ML estimates for real and hypothetical materials (not calculations).

[ML-r2SCAN+rVV10] Sm2O2S(0001) (P-3m1) on top of MoP2(0001) (P63/mmc) (remark: this method failed a lab check): work of separation = 0.96 J/m²
[ML-r2SCAN+rVV10] Ba3SiO5(001) (I4/mcm) on top of Ba2HfS4(001) (I4/mmm) (remark: this method failed a lab check): work of separation = 0.82 J/m²
[ML-r2SCAN+rVV10] Sb2S3(100) (Pnma) on top of CoSi(100) (P213) (remark: this method failed a lab check): work of separation = 1.06 J/m²
[ML-r2SCAN+rVV10] I4/mmm TiAl3(001) on P3221 SiO2(01-11) (remark: this method failed a lab check): work of separation = 1.86 J/m²
[ML-r2SCAN+rVV10] ScAlN2(010) (Pmc21) [wurtzite (10-10)] on top of Ag2ZnSnS4(001) (I-42m) (remark: this method failed a lab check): work of separation = 1.33 J/m²
[ML-r2SCAN+rVV10] Nb3Ge(111) (Pm-3n) on top of CaO(100) (Fm-3m) (remark: this method failed a lab check): work of separation = 1.48 J/m²
[ML-r2SCAN+rVV10] La2O3(0001) (P-3m1) on top of Nb3Pt(111) (Pm-3n) (remark: this method failed a lab check): work of separation = 2.23 J/m²
[ML-r2SCAN+rVV10] YSi2(11-20) (P6/mmm) on top of MoS2(0001) (P63/mmc) (remark: this method failed a lab check): work of separation = 0.49 J/m²
[ML-r2SCAN+rVV10] IrGe4(10-10) (P3121) on top of ZnGa2S4(100) (I-4) (remark: this method failed a lab check): work of separation = 1.02 J/m²
[ML-r2SCAN+rVV10] CoSn(0001) (P6/mmm) on top of HfO2(001) (P42/nmc) (remark: this method failed a lab check): work of separation = 1.45 J/m²
[ML-r2SCAN+rVV10] Ge(100) (Fd-3m) on top of SrSn(010) (Cmcm) (remark: this method failed a lab check): work of separation = 1.30 J/m²
[ML-r2SCAN+rVV10] NiO(100) (Fm-3m) on top of Ga2O3(01-12) (R-3c) (remark: this method failed a lab check): work of separation = 2.27 J/m²
[ML-r2SCAN+rVV10] Fm-3m ZrB12(111) on P42/mnm Ti2N(110) (remark: this method failed a lab check): work of separation = 5.78 J/m²
[ML-r2SCAN+rVV10] Im-3m Nb(110) on R-3m LaSb5O12(10-14) (remark: this method failed a lab check): work of separation = 3.94 J/m²
[ML-r2SCAN+rVV10] NdSe(100) (Fm-3m) on top of Mo2N(101) (I41/amd) (remark: this method failed a lab check): work of separation = 2.43 J/m²
[ML-r2SCAN+rVV10] R-3m Ba2NF(10-14) on P4/nmm ThOTe(001) (remark: this method failed a lab check): work of separation = 0.59 J/m²